Properties of LiN6 (space group P6/mmm)
ML-estimated C33: 33 GPa